Predictions of a model fitted to DFT for real and hypothetical materials

compound; functional; remark; result
amorphous Ge₁₁S₇Sb₅Te₇₇; ML-DFT-HSE06; a learned potential made the glass; predicted gap without tail states 1.26 eV
amorphous Si₀.₈₃Y₀.₁₄Al₀.₀₃O₁.₉₁₅; ML-DFT-r2SCAN; a learned potential made the glass; predicted gap with tail states 4.89 eV